According to ML-r²SCAN, trigonal CaMg₃Co₁₄Sb₈ (calcium magnesium cobalt antimonide) (P31m) has a resistivity times mean free path of 38 ×10⁻¹⁶ Ω m². According to ML-r²SCAN, Sc3Pt4Ge2Si2 (Immm) has a resistivity times mean free path of 27 ×10⁻¹⁶ Ω m². According to ML-r²SCAN, Mg3Sn3Ru4 (R-3) has a resistivity times mean free path of 29 ×10⁻¹⁶ Ω m². At the ML-r²SCAN level, Ba2SnBi3Pb (Pmn21) shows a resistivity times mean free path of 40 ×10⁻¹⁶ Ω m². According to ML-r²SCAN, ZrGe5Br (P4/mmm) has a resistivity times mean free path of 24 ×10⁻¹⁶ Ω m². According to ML-r2SCAN+rVV10, monoclinic Nb₂PdSe₄O₂ (C2/m) has a resistivity times mean free path of 57 ×10⁻¹⁶ Ω m². According to ML-r²SCAN, orthorhombic V₈Si₂B₃ (Pmmn) has a resistivity times mean free path of 20 ×10⁻¹⁶ Ω m². According to ML-r²SCAN, SrCa3Ti9VN10 (P21/m) has a resistivity times mean free path of 30 ×10⁻¹⁶ Ω m².